Predictions of a model fitted to DFT for materials that may not exist (not calculations):

compound	symmetry	system	functional	remark	result
AgFe2HgO4	#15	-	ML-HSE06 hybrid DFT	-	predicted bandgap energy 1.22 eV
TmMo5P7Pd	#12	-	ML-r2SCAN meta-GGA	-	ωp 2.41 eV
Ca4Dy2Nb2B2O15	C2/c	Nb vacancy, in the growth that favours it most	ML-r²SCAN with HSE06 band edges	further charges may be stable	E_form (EF at midgap) 4.16 eV
crystalline HfTiC2/ZrO2 stack, with 4.5 O/nm² at the interface	-	-	ML-r2SCAN meta-GGA	a learned potential made the glass; this method failed a lab check	eWF 3.50 eV
PtSn2/Si(111) Schottky junction, with interfacial Ca	-	-	ML-r2SCAN meta-GGA	-	areal energy density of the interface 0.21 J m-2
CaSn0.5Ti0.5O3/BaTi0.75Ge0.25O3 (substrate: LSAT(001))	-	-	an ML model of a dielectric-dependent hybrid + spin-orbit coupling	this method failed a lab check	conduction band lineup (BaTi0.75Ge0.25O3 measured from CaSn0.5Ti0.5O3) -1.34 eV
Ti4ZnB	P4/mcc	-	ML-r2SCAN meta-GGA	-	ωp 2.54 eV
InBiBa2Se5	#36	-	ML-r2SCAN meta-GGA	-	r2SCAN electronic dielectric constant 7.38
PN7F24	#3	-	ML-r²SCAN+rVV10	-	CBM effective mass 12.2 m0
VCrAlBe3O8	#11	-	ML-r²SCAN+U	-	predicted bandgap energy 1.35 eV
Ba3Zn2	R-3	-	ML-r2SCAN meta-GGA	-	predicted bandgap energy 0.00 eV
Pd3Ag	Cmmm	(100) surface	ML-r2SCAN meta-GGA	-	WF 4.86 eV